Hf4P5 in I4/m, no. 87, neutral hafnium vacancy defect (VHf), Hf-rich by ML-r²SCAN -> defect formation energy (no ionic relaxation) 4.98 eV
BeZnTe2 in Pmn2_1, no. 31, neutral zinc vacancy defect (VZn), Zn-rich by ML-r2SCAN+rVV10 -> defect formation energy (no ionic relaxation) 2.35 eV
HgBi2 in C2/c, no. 15, neutral bismuth vacancy defect (VBi), Bi-rich by ML-r2SCAN+rVV10 -> defect formation energy (no ionic relaxation) 0.97 eV
Ca2Cu2Ga15 in R-3m, no. 166, neutral gallium vacancy defect (VGa), Ga-rich by ML-r²SCAN -> defect formation energy (no ionic relaxation) 0.507 eV
MnGa4 in Im-3m, neutral Mn vacancy, Mn-rich by ML-r²SCAN -> defect formation energy (no ionic relaxation) 2.95 eV
Ba4V2O9 in P6_3/m, no. 176, neutral vanadium vacancy defect (Va_{V}), V-rich by ML-r²SCAN -> defect formation energy (no ionic relaxation) 17.5 eV
Y3Ga5O12 garnet, neutral gallium vacancy defect (VGa), Ga-rich by ML-r²SCAN -> defect formation energy (no ionic relaxation) 9.9 eV
CuZnSb2 in P-3m1, no. 164, neutral zinc vacancy defect (VZn), Zn-rich by ML-r²SCAN -> defect formation energy (no ionic relaxation) 0.56 eV
ZnLaP in P-62m, no. 189, neutral phosphorus vacancy defect (VP), P-rich by ML-r²SCAN -> defect formation energy (no ionic relaxation) 3.58 eV
Al2NP in R3m, neutral Al vacancy, Al-rich by ML-r2SCAN+rVV10 -> defect formation energy (no ionic relaxation) 6.6 eV
GeMnF6 in P2/c, no. 13, neutral fluorine vacancy defect (VF), F-rich by ML-r2SCAN+rVV10 -> defect formation energy (no ionic relaxation) 5.3 eV
platinum diantimonide in Fm-3m, no. 225, neutral antimony vacancy defect (VSb), Sb-rich by ML-r²SCAN -> defect formation energy (no ionic relaxation) 2.03 eV